BaSr2Fe3B3O12 (#75) by ML-r²SCAN+U and HSE06 → static ε_r 14
Ca5Ta4O15 (calcium tantalum oxide) (#164) by ML-DFT (r2SCAN) → static ε_r 54
BaY2Si2O7F2 (#2) by ML-DFT (r2SCAN) → static ε_r 10
BiGaTeO6 (#163) by ML-DFT (r2SCAN) → static ε_r 25
LiV2O2F (#1) by ML-r²SCAN+U+rVV10 and HSE06 → static ε_r 10
NaLi2PS4 (I-42m) by ML-r²SCAN and r²SCAN+rVV10 → static ε_r 8
KNaNbOF5 (#129) by ML-DFT (r2SCAN) → static ε_r 5.6
La2O2(CO3) (Ama2) by ML-r²SCAN and HSE06 → static ε_r 14
La2As3WBrO13 (#1) by ML-DFT (r2SCAN) → static ε_r 13
potassium arsenite (#57) by ML-DFT (r2SCAN) → static ε_r 6.5
RbBaHgAs (rubidium barium mercury arsenide) (#216) by ML-DFT (r2SCAN) → static ε_r 26
BaHgS2 (barium mercury sulfide) (#26) by ML-r²SCANh → static ε_r 15
thorium disulfide (#164) by ML-PBEsol+U → static ε_r 14
Zn2Tb3CrO8 (zinc terbium chromium oxide) (#166) by ML-r²SCAN+U and HSE06 → static ε_r 14
Nd2CrO6 (neodymium chromium oxide) (#142) by ML-DFT (r2SCAN) → static ε_r 14
Y2CoVN4 (yttrium cobalt vanadium nitride) (#5) by ML-hybrid DFT (HSE06) → static ε_r 29
CrTiO3(OH) (#26) by ML-r²SCAN+U, with HSE06's ε∞ → static ε_r 20
intermetallic Fr2SnBi2 (#72) by ML-r²SCANh → static ε_r 12
ReI2 (rhenium iodide) (#11) by ML-r²SCAN and r²SCAN+rVV10 → static ε_r 8
Cs2MnCl6 (cesium manganese chloride) (#225) by ML-r²SCAN+U+rVV10 and HSE06 → static ε_r 5.3
V8Cr7WF48 (Pbam) by ML-r²SCAN+U and HSE06 → static ε_r 5.8
TbAs15O24 (#5) by ML-r²SCAN and HSE06 → static ε_r 9
Ba6Co3FeO12 (barium cobalt iron oxide) (#38) by ML-r²SCAN+U and PBEsol+U → static ε_r 21
Zn2ZrON2 (#186) by ML-DFT (r2SCAN) → static ε_r 19